Values estimated by a neural network for real and hypothetical materials:

With ML-r²SCAN+rVV10, we obtain for an Y₂BiO₂(001) [I4/mmm]/Sr₂Ta₂O₇(010) [Cmcm] junction, lattice match 2 (remark: this method failed a lab check) a work of separation of 1.63 J/m².
Calculations on Si₀.₂₃As₀.₂₇Te₀.₁₉S₀.₃₁ glass with ML-r²SCAN with HSE06's shift (remark: a learned potential made the glass; this method failed a lab check) yield a predicted Tauc gap of 1.37 eV.
Calculations on the Si₀.₂₁₈₇₅Ge₀.₇₁₈₇₅Sn₀.₀₆₂₅/GaAs₁₋ₓPₓ (x = 0.5625) heterojunction grown on GaP(001) with ML-HSE06 + spin-orbit coupling (remark: this method failed a lab check) yield a hole barrier from the first layer into the second of 0.88 eV.
With ML-r²SCAN with HSE06 band edges, we obtain for a Be-on-B substitution (BeB) in CaGaO(BO₃) (Ccc2) (remark: further charges may be stable) a transition level above valence band (0/-1) of 1.85 eV.
With ML-DFT-r2SCAN, we obtain for an isolated S impurity in alpha-chromium a heat of solution from its element of 1.29 eV.
With ML-r²SCAN+rVV10, we obtain for the (12-32) surface of Ta3Mo3AlSn (R3) a surface energy of 2.92 J/m2.
Calculations on the interface between Zn(0001) and GaPO₄(011̄2) with ML-r²SCAN+rVV10 with HSE06 band edges yield an electron barrier of 2.13 eV.
Calculations on a Ru-on-O substitution (RuO) in post-aragonite barium carbonate with ML-r²SCAN with HSE06 band edges (remark: further charges may be stable) yield a transition level above valence band (+1/0) of 2.25 eV.